| compound | method | remark | Schottky barrier to the conduction band [eV] |
|---|---|---|---|
| single-layer BiOCl/Sc(0001) interface | ML-r²SCAN+rVV10 with HSE06 band edges | this method failed a lab check | 0.40 |
| single-layer phosphorene/Pd(100) interface | ML-r²SCAN+rVV10 with HSE06 band edges | this method failed a lab check | 0.48 |